Crystal & Symmetry & Case & Functional & Remark & Result \\
\hline
KLiMgSe₂ (potassium lithium magnesium selenide) & Pma2 & - & ML-r2SCAN & - & bulk modulus 28 GPa \\
AgB₃(BrO₂)₄(BrO₃)₁₆ & P1 & (110) facet & ML-r2SCAN+rVV10 & - & surface energy 0.2 J/m2 \\
film of RbLuO₂(101̄1) [R3̄m] on Al₂O₃(011̄2) [R3̄c] & - & - & ML-r2SCAN+rVV10 with HSE06 band edges & - & valence offset (film less substrate) 1.1 eV \\
BiSF & P42/mcm & - & ML-r2SCAN & - & hole mass 0.5 m_e \\
monolayer WSi2N4 on CuZn(110) & - & - & ML-r2SCAN+rVV10 & - & unrelaxed work of separation 0.4 J/m² \\
largely disordered La₃Au/Al₂O₃ gate stack & - & - & ML-r2SCAN & a learned potential made the glass & unrelaxed work of separation 3.7 J/m² \\
Na₂Bi₂SeS₃ & Pna2₁ & - & ML-HSE06 & - & estimated band gap 1.7 eV \\
amorphous As82Sc18 oxynitride with 19% N & - & - & ML-r2SCAN & a learned potential made the glass & estimated gap with tail states 2.8 eV \\
FeNbO₄ (iron niobium oxide) & P4̄2₁m & (110) facet & ML-r2SCAN+U & - & surface energy 0.8 J/m2 \\
TaIn/Al₂O₃ gate stack & - & - & ML-r2SCAN & a learned potential made the glass & unrelaxed work of separation 0.6 J/m² \\
Mg₂VYO₆ (magnesium vanadium yttrium oxide) & C2/c & - & ML-r2SCAN & - & hole mass 4 m_e \\
monolayer ZrS3 on NiTe2 & - & - & ML-r2SCAN+rVV10 & - & unrelaxed work of separation 0.3 J/m² \\
Pb3Sr on amorphous SiO2 & - & - & ML-r2SCAN & a learned potential made the glass & unrelaxed work of separation 1.0 J/m² \\
Ca₅Cr₅O₁₄ (calcium chromium oxide) & C2/m & - & ML-r2SCAN+U & - & mean electron mass 8 m_e \\
V₃Si(100) [Pm3̄n]/VIr₃(110) [Pm3̄m] & - & - & ML-r2SCAN+rVV10 & this method failed a lab check & work of separation 6.1 J/m² \\
Co(0001) on SrF2(110) (fluorite structure) & - & - & ML-r2SCAN+rVV10 with HSE06 band edges & - & electron barrier 3.8 eV \\